lanthanum orthoantimonate (LaSbO₄) [I4₁/a], interstitial Sb
functional: ML-r2SCAN with HSE06 band edges
remark: further charges may be stable
transition level above valence band (+1/0): 3.82 eV